Estimates, from a fitted model

Each compound, then its ML-estimated thermal expansion coefficient [ppm/°C]
CrMg₂O₉Pb₂: 9.3
Bi₄Ir₃O₁₂: 8.2
As₂MnO₄: 10.9
Ta₀.₉Re₀.₁ [Im-3m]: 6.8
GaNaSe₂: 20.7
Tm0.97Dy0.03 [P63/mmc]: 12.1
CSbTi₂: 10.0
Al₄Cd₃Eu₂Ga₆Si₁₀: 11.0